melt-quenched amorphous iron-tungsten-hafnium (75 at.% Fe, 13 at.% W and 12 at.% Hf) was studied in ML-r²SCAN (remark: a learned potential made the glass; the modulus is about 15% above a fully relaxed glass's), where its Young's modulus (Y) equals 145 GPa.

amorphous N-Si-H (29 at.% Si and 10 at.% H, balance N, ρ = 2.341 g/cm³) was studied in ML-r2SCAN+rVV10 (remark: a learned potential made the glass), where its Young's modulus (Y) equals 161 GPa.